Approximate values: calculated results with some random noise added.

Approximate r2SCAN+rVV10 with HSE06 band edges | the ZnSb2O6(100)/Ag2SiS3(001) interface | electron barrier from the substrate into the film | about -2.03 eV
Within the approximate PBE0 approximation, the (0/+1) CTL above the VBM for the La_Hf–Y_Hf pair in hafnon (HfSiO4) (remark: a lower state of La_Hf–Y_Hf(+1) may be missing) takes the value about 0.69 eV.
Estimated E_bind (energy cost of separating the pair) for Fermi level at the host's own trapped hole's level for the Y_Zr–H_i pair in monoclinic ZrO2 (remark: the host may rearrange around Y_Zr(+1)) (approximate HSE06): about 0.05 eV.
Here the E_bind (energy cost of separating the pair) for (Sn_In–V_In)^+2 formed from Sn_In^+1 + V_In^0 + h⁺ for the Sn_In–V_In pair in ZnGaInO4 (P2/m, no. 10, ordered alloy) (remark: Sn_In–v_In(+2) can rearrange into a lower defect; the host may rearrange around Sn_In–v_In(+2); a lower state of Sn_In–v_In(+2) may be missing; the host may rearrange around v_In(0)) is given by approximate HSE06 as 0.99 eV.
Estimated metastable (0/+1) CTL above the VBM for the Mg_Ti–H_i pair in anatase TiO2 (remark: the host may rearrange around Mg_Ti–H_i(+1)) (approximate r²SCAN): 0.1 eV.
Approximate r2SCAN+rVV10 with HSE06 band edges puts the electron barrier from the substrate into the film for the ZrCoBi(110)/Te(10-10) interface at about 0.03 eV.
For the P_Si–H_i pair in Si-I, we find the approximate HSE06 E_bind (energy cost of separating the pair) for neutral pair from neutral constituents to be 1.14 eV.
